Compound & Method & Remark & Schottky barrier height for electrons [eV] \\
\hline
film of Ru$_{2}$B$_{3}$ on AlP(001) & ML-r2SCAN with HSE06 band edges & this method failed a lab check & 0.68 \\
film of ScSn$_{2}$ on Ga$_{2}$AsSb(110) & ML-r2SCAN with HSE06 band edges & this method failed a lab check & -0.02 \\
film of PtSi on N-terminated diamond(001) & ML-r2SCAN with HSE06 band edges & this method failed a lab check & 3.27 \\
Ti3Sb on Si(110), with segregated Ge & ML-r2SCAN with HSE06 band edges & this method failed a lab check & 0.30 \\
film of Ag$_{3}$In on SiGe(001) & ML-r2SCAN with HSE06 band edges & this method failed a lab check & 0.80 \\
film of RhSn on GaAs(001) & ML-r2SCAN with HSE06 band edges & this method failed a lab check & 0.70 \\
Yb3Ge5 on ZnO(0001) & ML-r2SCAN with HSE06 band edges & this method failed a lab check & -0.48 \\
film of Au$_{3}$Cu on SiGe(110) & ML-r2SCAN with HSE06 band edges & this method failed a lab check & 0.81 \\
film of Re$_{2}$P on 6H-SiC(000$\bar{1}$) & ML-r2SCAN with HSE06 band edges & this method failed a lab check & 1.32 \\
film of PdSn on Si(110) & ML-r2SCAN with HSE06 band edges & this method failed a lab check & 0.63 \\
film of LaCu$_{2}$ on AlN(10$\bar{1}$0) & ML-r2SCAN with HSE06 band edges & this method failed a lab check & 2.75 \\
film of PdBi$_{2}$ on GaN(0001) & ML-r2SCAN with HSE06 band edges & this method failed a lab check & 0.71 \\